Rough figures, taken from calculations and perturbed at random

approximate HSE06 gives F at an O site paired with a N atom at an interstitial site in monoclinic HfO2 (remark: F_O–N_i(-2) can rearrange into a lower defect; F_O–N_i can rearrange into a lower defect; N_i(-3) can rearrange into a lower defect; the host may rearrange around N_i(-3); N_i can rearrange into a lower defect) a binding energy (positive if they attract) (Fermi level at the conduction band's bottom) of 1.2 eV.

approximate HSE06 gives Au at a Si site paired with a H_i interstitial in Si-I a neutral complex dissociation energy of 1.56 eV.

approximate HSE06 gives B on Ga's site next to Fe on Ga's site in wurtzite GaN (P63mc) a binding energy of the complex formed via B_Ga(0) + Fe_Ga(-1) → B_Ga–Fe_Ga(-1) of 0.35 eV.

approximate HSE06 predicts that an extra Na atom between lattice sites immediately neighbouring substitutional Al on the Si site in α-quartz SiO2 has a defect-pair binding energy for Al_Si(0) + Na_i(+1) → Al_Si–Na_i(+1) of 0.48 eV.